{"formula": "Ge₀.₀₉₃₇₅Si₀.₉₀₆₂₅/Ge₀.₇₅Si₀.₂₅ interface on a (001) Si substrate", "xc": "ML-HSE06 + SOC", "estimated band gap Eg of the second layer [eV]": 0.597}
{"formula": "AlSb0.5625P0.4375/In0.1875Al0.8125As0.25Sb0.75 on GaSb(001)", "xc": "ML-HSE06 + SOC", "estimated band gap Eg of the second layer [eV]": 1.45}
{"formula": "AlSb/In0.8125Ga0.1875P0.5Sb0.5 on GaSb(110)", "xc": "ML-HSE06 + SOC", "estimated band gap Eg of the second layer [eV]": 0.535}
{"formula": "Ga₀.₅₆₂₅Al₀.₄₃₇₅N/Ga₀.₇₅In₀.₂₅N interface on a (0001) Al₀.₀₆₂₅Ga₀.₉₃₇₅N substrate", "xc": "ML-HSE06 + SOC", "estimated band gap Eg of the second layer [eV]": 2.26}
{"formula": "In₀.₀₆₂₅Al₀.₆₂₅Ga₀.₃₁₂₅N/Ga₀.₈₁₂₅In₀.₁₈₇₅N interface on a (0001) ZnO substrate", "xc": "ML-HSE06 + SOC", "estimated band gap Eg of the second layer [eV]": 2.46}
{"formula": "Al₀.₄₃₇₅In₀.₅₆₂₅As/Al₀.₁₂₅Ga₀.₈₇₅As₀.₁₈₇₅Sb₀.₈₁₂₅ interface on a (110) AlAs₀.₃₁₂₅Sb₀.₆₈₇₅ substrate", "xc": "ML-HSE06 + SOC", "estimated band gap Eg of the second layer [eV]": 0.72}
{"formula": "In0.1875Al0.8125As/Ge0.9375Sn0.0625 on Si0.5625Ge0.4375(001)", "xc": "ML-HSE06 + SOC", "estimated band gap Eg of the second layer [eV]": 0.453}
{"formula": "CdTe/Ga₀.₈₁₂₅In₀.₁₈₇₅Sb interface on a (001) GaSb substrate", "xc": "ML-HSE06 + SOC", "estimated band gap Eg of the second layer [eV]": 0.434}
{"formula": "Ga₀.₇₅In₀.₂₅Sb/InP₀.₇₅As₀.₂₅ interface on a (110) GaSb substrate", "xc": "ML-HSE06 + SOC", "estimated band gap Eg of the second layer [eV]": 0.630}
{"formula": "In₀.₉₃₇₅Al₀.₀₆₂₅As₀.₁₂₅P₀.₈₇₅/GaSb₀.₄₃₇₅As₀.₅₆₂₅ interface on a (001) MgSe substrate", "xc": "ML-HSE06 + SOC", "estimated band gap Eg of the second layer [eV]": 0.66}
{"formula": "Ga₀.₆₂₅Al₀.₃₇₅N/In₀.₁₂₅Al₀.₃₇₅Ga₀.₅N interface on a (0001) In₀.₂₅Al₀.₇₅N substrate", "xc": "ML-HSE06 + SOC", "estimated band gap Eg of the second layer [eV]": 3.39}
{"formula": "Ga₀.₅₆₂₅In₀.₄₃₇₅P/Ga₀.₃₁₂₅In₀.₆₈₇₅P interface on a (110) GaP substrate", "xc": "ML-HSE06 + SOC", "estimated band gap Eg of the second layer [eV]": 1.29}
{"formula": "Al0.6875Ga0.3125As0.6875P0.3125/ZnS0.5Se0.25Te0.25 on GaAs(001)", "xc": "ML-HSE06 + SOC", "estimated band gap Eg of the second layer [eV]": 2.19}
{"formula": "Sn₀.₁₂₅Si₀.₈₇₅/Ge₀.₃₁₂₅Si₀.₆₈₇₅ interface on a (001) Ge substrate", "xc": "ML-HSE06 + SOC", "estimated band gap Eg of the second layer [eV]": 0.570}
{"formula": "Ga₀.₆₂₅In₀.₃₇₅P/In₀.₂₅Al₀.₇₅As₀.₅P₀.₅ interface on a (001) AlAs substrate", "xc": "ML-HSE06 + SOC", "estimated band gap Eg of the second layer [eV]": 2.03}
{"formula": "Al0.0625Ga0.9375As0.3125P0.6875/Al0.9375Ga0.0625As0.8125Sb0.1875 on InP(001)", "xc": "ML-HSE06 + SOC", "estimated band gap Eg of the second layer [eV]": 1.52}